Properties predicted by machine learning for known or invented materials (not simulated directly).

According to ML-r2SCAN+rVV10, KLiYCl5 in C2/c (remark: without LO-TO splitting) has a maximum zone-center phonon frequency (no LO-TO splitting) of 374 cm^-1.

At the ML-r2SCAN+U level, Ca7Mo7O30 in R-3 (remark: without LO-TO splitting) shows a maximum zone-center phonon frequency (no LO-TO splitting) of 980 cm^-1.

According to ML-r2SCAN+rVV10, Rb3NaSc2Br10 in P41 (remark: without LO-TO splitting) has a maximum zone-center phonon frequency (no LO-TO splitting) of 287 cm^-1.

At the ML-DFT (r2SCAN) level, Sr2HgF6 in Cmce (remark: without LO-TO splitting) shows a maximum zone-center phonon frequency (no LO-TO splitting) of 407 cm^-1.

According to ML-r2SCAN+rVV10, Sm6In4Cu5Te4Se9 in P4/nmm (remark: without LO-TO splitting) has a maximum zone-center phonon frequency (no LO-TO splitting) of 212 cm^-1.

At the ML-DFT (r2SCAN) level, Sr2MnAs2 in Cmc21 (remark: without LO-TO splitting) shows a maximum zone-center phonon frequency (no LO-TO splitting) of 223 cm^-1.

According to ML-r2SCAN+U, V10Si3O16 in R-3m (remark: without LO-TO splitting) has a maximum zone-center phonon frequency (no LO-TO splitting) of 833 cm^-1.

According to ML-DFT (r2SCAN), Ag2ZnF4 in Fd-3m (remark: without LO-TO splitting) has a maximum zone-center phonon frequency (no LO-TO splitting) of 463 cm^-1.

According to ML-PBEsol+U, Ca2WMoO6 in C2/m (remark: without LO-TO splitting) has a maximum zone-center phonon frequency (no LO-TO splitting) of 773 cm^-1.

At the ML-DFT (r2SCAN) level, NbRh3Bi12 in R-3 (remark: without LO-TO splitting) shows a maximum zone-center phonon frequency (no LO-TO splitting) of 191 cm^-1.

According to ML-DFT (r2SCAN), potassium dititanate in C2/m (remark: without LO-TO splitting) has a maximum zone-center phonon frequency (no LO-TO splitting) of 876 cm^-1.

According to ML-DFT (r2SCAN), GeNi2F6 in P-31m (remark: without LO-TO splitting) has a maximum zone-center phonon frequency (no LO-TO splitting) of 455 cm^-1.

According to ML-r2SCAN+rVV10, Y6Cu2Ge3S15 in P63 (remark: without LO-TO splitting) has a maximum zone-center phonon frequency (no LO-TO splitting) of 424 cm^-1.

According to ML-r2SCAN+U+rVV10, CsCe2Br6 in P-31m (remark: without LO-TO splitting) has a maximum zone-center phonon frequency (no LO-TO splitting) of 170 cm^-1.

According to ML-hybrid DFT (HSE06), tricalcium uranate in R-3 (remark: without LO-TO splitting) has a maximum zone-center phonon frequency (no LO-TO splitting) of 740 cm^-1.

According to ML-r2SCAN+rVV10, Cs2Te2 in P-62m (remark: without LO-TO splitting) has a maximum zone-center phonon frequency (no LO-TO splitting) of 177 cm^-1.

At the ML-r2SCAN+U level, silver(II) sulphate in I-4 (remark: without LO-TO splitting) shows a maximum zone-center phonon frequency (no LO-TO splitting) of 1129 cm^-1.

According to ML-DFT (r2SCAN), NdSc2AlN4 in P-3m1 (remark: without LO-TO splitting) has a maximum zone-center phonon frequency (no LO-TO splitting) of 720 cm^-1.

At the ML-DFT (r2SCAN) level, YSbSe3 in Pnma (remark: without LO-TO splitting) shows a maximum zone-center phonon frequency (no LO-TO splitting) of 223 cm^-1.

According to ML-hybrid DFT (HSE06), Na2BaSi3O8 in P21 (remark: without LO-TO splitting) has a maximum zone-center phonon frequency (no LO-TO splitting) of 1139 cm^-1.

According to ML-DFT (r2SCAN), Ca3Lu4O9 in R3 (remark: without LO-TO splitting) has a maximum zone-center phonon frequency (no LO-TO splitting) of 663 cm^-1.

At the ML-DFT (r2SCAN) level, LaPtTa in Pnma (remark: without LO-TO splitting) shows a maximum zone-center phonon frequency (no LO-TO splitting) of 175 cm^-1.

At the ML-r2SCAN+rVV10 level, CdAl2SiAs4 in I-42m (remark: without LO-TO splitting) shows a maximum zone-center phonon frequency (no LO-TO splitting) of 414 cm^-1.

At the ML-DFT (r2SCAN) level, CaMgSe2 in R3m (remark: without LO-TO splitting) shows a maximum zone-center phonon frequency (no LO-TO splitting) of 276 cm^-1.

According to ML-DFT (r2SCAN), BaCa3Ti4O12 in Pm (remark: without LO-TO splitting) has a maximum zone-center phonon frequency (no LO-TO splitting) of 821 cm^-1.

At the ML-DFT (r2SCAN) level, C17H17N3O in P21 (remark: without LO-TO splitting) shows a maximum zone-center phonon frequency (no LO-TO splitting) of 3253 cm^-1.

At the ML-PBE0 level, Ag2CaHf(PO4)2(SO4) in Cc (remark: without LO-TO splitting) shows a maximum zone-center phonon frequency (no LO-TO splitting) of 1282 cm^-1.

According to ML-r2SCAN+U, Li15Y4Mg4Sb3O25 in C2/c (remark: without LO-TO splitting) has a maximum zone-center phonon frequency (no LO-TO splitting) of 721 cm^-1.

At the ML-DFT (r2SCAN) level, CoSn4 in P21/c (remark: without LO-TO splitting) shows a maximum zone-center phonon frequency (no LO-TO splitting) of 220 cm^-1.

At the ML-PBE0 level, CsReS4 in Cmc21 (remark: without LO-TO splitting) shows a maximum zone-center phonon frequency (no LO-TO splitting) of 537 cm^-1.

According to ML-DFT (r2SCAN), C13H12O3 in P21 (remark: without LO-TO splitting) has a maximum zone-center phonon frequency (no LO-TO splitting) of 3206 cm^-1.

At the ML-hybrid DFT (HSE06) level, Be3B2MoO9 in P21/c (remark: without LO-TO splitting) shows a maximum zone-center phonon frequency (no LO-TO splitting) of 1305 cm^-1.